amorphous La42.7O43.5N13.7 | ML-r2SCAN with HSE06's shift (remark: a learned potential made the glass; this method failed a lab check) | estimated optical band gap (Tauc): 2.91 eV
amorphous (Ta0.79P0.21)2O5 | ML-r2SCAN with HSE06's shift (remark: a learned potential made the glass; this method failed a lab check) | estimated optical band gap (Tauc): 4.72 eV
amorphous Ni35Ti35Hf30 oxide | ML-r2SCAN with HSE06's shift (remark: a learned potential made the glass; this method failed a lab check) | estimated optical band gap (Tauc): 4.13 eV
amorphous Al27.3Si9.7Ba7O33.6N22.4 | ML-r2SCAN with HSE06's shift (remark: a learned potential made the glass; this method failed a lab check) | estimated optical band gap (Tauc): 4.46 eV
amorphous Hf23Zr9.3Al4.8O45.3N17.6 | ML-r2SCAN with HSE06's shift (remark: a learned potential made the glass; this method failed a lab check) | estimated optical band gap (Tauc): 3.64 eV
amorphous Ta-Hf-Zr-O (cation ratio Ta:Hf:Zr = 66:25:9) | ML-r2SCAN with HSE06's shift (remark: a learned potential made the glass; this method failed a lab check) | estimated optical band gap (Tauc): 4.75 eV
amorphous Al-Ta-Nb-Zr-O (cation ratio Al:Ta:Nb:Zr = 58:19:17:6) | ML-r2SCAN with HSE06's shift (remark: a learned potential made the glass; this method failed a lab check) | estimated optical band gap (Tauc): 4.50 eV
amorphous Al29.1Si15O20.1N35.7 | ML-r2SCAN with HSE06's shift (remark: a learned potential made the glass; this method failed a lab check) | estimated optical band gap (Tauc): 4.56 eV
amorphous Si45Fe27P20Zr8 oxide | ML-r2SCAN with HSE06's shift (remark: a learned potential made the glass; this method failed a lab check) | estimated optical band gap (Tauc): 4.72 eV
amorphous Zn/Ta-doped Sc2O3 (9 cation % Zn and 2 cation % Ta) | ML-r2SCAN with HSE06's shift (remark: a learned potential made the glass; this method failed a lab check) | estimated optical band gap (Tauc): 5.26 eV
amorphous Hf-Ge-Al-Zr-O (cation ratio Hf:Ge:Al:Zr = 63:17:13:7) | ML-r2SCAN with HSE06's shift (remark: a learned potential made the glass; this method failed a lab check) | estimated optical band gap (Tauc): 5.37 eV
amorphous P-Ti-O (cation ratio P:Ti = 58:42) | ML-r2SCAN with HSE06's shift (remark: a learned potential made the glass; this method failed a lab check) | estimated optical band gap (Tauc): 4.21 eV
amorphous Sn-W-In-O (cation ratio Sn:W:In = 67:25:8) | ML-r2SCAN with HSE06's shift (remark: a learned potential made the glass; this method failed a lab check) | estimated optical band gap (Tauc): 3.37 eV
amorphous Ti-doped Ga2O3 (23 cation % Ti) | ML-r2SCAN with HSE06's shift (remark: a learned potential made the glass; this method failed a lab check) | estimated optical band gap (Tauc): 4.19 eV
amorphous (Zr0.66Ti0.25Si0.09)O2 | ML-r2SCAN with HSE06's shift (remark: a learned potential made the glass; this method failed a lab check) | estimated optical band gap (Tauc): 4.42 eV
amorphous tin-tellurium (23 at.% Sn and 77 at.% Te) | ML-r2SCAN with HSE06's shift (remark: a learned potential made the glass; this method failed a lab check) | estimated optical band gap (Tauc): 0.28 eV